Machine-learning estimates for materials that may not exist.

Within ML-HSE06 hybrid DFT, Ba4CdS5 (P3m1) is found to have a predicted energy gap of 2.59 eV.
Within ML-HSE06 hybrid DFT, C18H20ZnN6O8 (P-1) is found to have a predicted energy gap of 3.84 eV.